Machine-learning estimates:

| Compound | Symmetry | Theory | Compression modulus [GPa] |
|---|---|---|---|
| LaRhTeO6 | P312 | ML-r2SCAN+rVV10 | 152 |